Al6ZnH8C2S2 | ML-estimated electron affinity χ | 3.7 eV

Just to confirm, the room-temperature ML-estimated electron affinity of K5Os2Br13 is 4.23 eV.